Rough figures, taken from calculations and perturbed at random

At the approximate HSE06 level, Y at an Al site beside Ca at an Al site in α-Al2O3 shows a binding energy with the Fermi level at the conduction band's bottom of 0.2 eV.

At the approximate HSE06 level, Ga on the As site paired with Mg replacing a Ga atom in zinc-blende GaAs (F-43m) shows a pair binding energy at total charge -2 of -0.35 eV.

According to approximate HSE06, a phosphorus atom occupying a sulfur site next to a missing molybdenum atom in 2H-MoS2 (P63/mmc) (remark: P_S–v_Mo can rearrange into a lower defect) has a binding energy of the pair in charge state -2 of 0.64 eV.

At the approximate HSE06 level, C occupying one B site as a nearest neighbour of interstitial H in c-BN shows a binding energy (positive if they attract) (between neutral defects) of 4.55 eV.

At the approximate HSE06 level, a nearest-neighbor pair of zinc in place of one tin atom and indium substituting for tin in rutile SnO2 (remark: the host may rearrange around In_Sn–Zn_Sn(-1)) shows an association energy for In_Sn(-1) + Zn_Sn(0) → In_Sn–Zn_Sn(-1) of 0.76 eV.

At the approximate HSE06 level, the nearest-neighbour pair of Sc occupying one Hf site and a single Li interstitial in monoclinic HfO2 shows a ε(+1/0) referenced to the valence band edge of 0.58 eV.

According to approximate r2SCAN, Se-site S with an adjacent Se vacancy, q = 0 in WSe2 (P63/mmc) (bulk 2H) has a migration barrier (within the (0 0 1) plane) of 3.13 eV.

According to approximate HSE06, the +2 state of interstitial Zn atoms in SiO2 (α-quartz) has a kinetic barrier to long-range diffusion (along [0 0 1]) of 0.35 eV.

According to approximate HSE06, As at a site normally held by Ge immediately neighbouring Bi at a site normally held by Ge in germanium has a complex binding energy for total charge 0 of 0.48 eV.

At the approximate HSE06 level, gold at a silicon site paired with an iron atom at an interstitial site in diamond cubic Si shows a stabilization energy of the pair in Au_Si(-1) + Fe_i(+1) → Au_Si–Fe_i(0) of 1.14 eV.

At the approximate r2SCAN level, interstitial S atoms carrying total charge +2 in wurtzite ZnO shows a kinetic barrier to long-range diffusion (within the (0 0 1) plane) of 0.83 eV.

At the approximate HSE06 level, diffusing Cl interstitials carrying total charge -1 in GeO2 (P3121) (α-quartz) shows a migration barrier (along [0 0 1]) of 0.54 eV.

At the approximate HSE06 level, C in place of one O atom next to F replacing an O atom in beta-Ga2O3 (C2/m) shows an energy lowering upon pairing, C_O(0) + F_O(+1) → C_O–F_O(+1) of 0.05 eV.

At the approximate r2SCAN level, the Al interstitial in the +1 charge state in ZnS (F-43m) (zinc-blende) shows a hopping barrier for long-range diffusion (in all three dimensions) of 0.88 eV.

According to approximate HSE06, the first-neighbour pair formed by substitutional Si on the In site and W occupying one In site in bixbyite In2O3 has a charge-neutral pair binding energy of 0.18 eV.

At the approximate HSE06 level, the first-neighbour pair formed by the Ti_Hf substitutional defect and a single H interstitial in Hf0.5Zr0.5O2 in hafnia's polar orthorhombic form, with Hf and Zr in alternate (001) planes shows a pair binding energy (Ti_Hf(+1) + H_i(+1) → Ti_Hf–H_i(+2)) of -0.04 eV.